Learned estimates of DFT results for known or invented materials:

| Crystal | Symmetry | Case | Functional | Result |
|---|---|---|---|---|
| Na$_7$LiTiNb$_2$O$_{11}$ | Cmc2$_1$, orthorhombic | - | ML-r²SCAN | effective mass of electrons 3.5 m_e |
| CsEuB$_5$O$_9$ | P2$_1$, monoclinic | - | ML-r²SCAN | ΔE$_f$ -2.74 eV per atom |
| RbLaTeSe | P2$_1$, monoclinic | - | ML-r²SCAN+rVV10 | ΔE$_f$ -1.87 eV per atom |
| SrThF$_6$ | P3, trigonal | at 300 K | ML-r²SCAN | isotopically pure lattice thermal conductivity 1.78 W m-1 K-1 |
| V$_3$W$_5$Cu$_2$(100) slab | P4/nmm, tetragonal | - | ML-r²SCAN | vacuum work function 4.19 eV |
| amorphous Si60Ag40 oxynitride with 39% N | - | - | an ML model of a learned potential | density 3.60 g cm⁻³ |
| LaNiGe3 | Cmmm | - | ML-r²SCAN | ΔE$_f$ -0.62 eV per atom |
| interface between Cr(110) and Bi$_2$O$_3$(010) | - | - | ML-r²SCAN+rVV10 with HSE06 band edges | electron barrier height 0.90 eV |